# Surrogate-model predictions for possibly hypothetical materials (not calculations)

## crystalline Zr3W/a-HfO2 interface
ML-DFT-r2SCAN results
remark: a learned potential made the glass; this method failed a lab check
effective work function (EWF): 3.56 eV

## a-Ge15As5S41Ga39
ML-r2SCAN+D3 results
remark: a learned potential made the glass
formation energy per atom: -0.49 eV/atom

## NdInVN3 (No. 123)
ML-DFT-r2SCAN results
incompressibility: 150 GPa

## amorphous Nb0.7Ge0.3O2.35 on monolayer MoS2
ML-r2SCAN with hybrid band edges results
remark: a learned potential made the glass; this method failed a lab check
conduction band offset (CBO, Nb0.7Ge0.3O2.35 minus MoS2): 0.63 eV

## Hf4Mg3Zr2 (No. 87)
ML-r2SCAN, quasi-harmonic to first order results
r2SCAN-calculated average linear thermal expansivity at T = 300 K: 9.4 ppm/°C

## MnRu2In2Ge (P4mm)
ML-DFT-r2SCAN results
incompressibility: 122 GPa

## Ba2SnWO6 (No. 146), (0001) slab
ML-DFT-r2SCAN results
γ_surf: 0.19 J m-2

## NaSiO(OH)3 (No. 198)
an ML model of an optimally tuned hybrid with spin-orbit coupling results
predicted band gap Eg: 9.29 eV

## Zr3InMg (No. 63), (010) slab
ML-DFT-r2SCAN results
γ_surf: 1.34 J m-2

## film of NiB on Si(110)
ML-DFT-r2SCAN results
areal energy density of the interface: 0.40 J m-2

## MnCr6CuNi2N4 (No. 99), (110) slab
ML-RPBE results
*CO adsorption energy ΔE from RPBE: -1.55 eV

## GaAs0.25Sb0.75/In0.3125Al0.6875As heterojunction on InAs0.125P0.875(001)
ML-HSE06 + spin-orbit coupling results
remark: this method failed a lab check
valence-band offset (GaAs0.25Sb0.75 minus In0.3125Al0.6875As): 0.90 eV